Machine-learning estimates, not calculations

[estimated r2SCAN+rVV10] CuPd(110) on a Ti-ended PbTiO3(100) substrate (remark: this method failed a lab check: a work of adhesion's change between two substrates): work of separation = 1.4 J/m²
[estimated r2SCAN+rVV10] BaS(100) grown on TiO2(100) [P42/mnm]: work of separation = 0.7 J/m²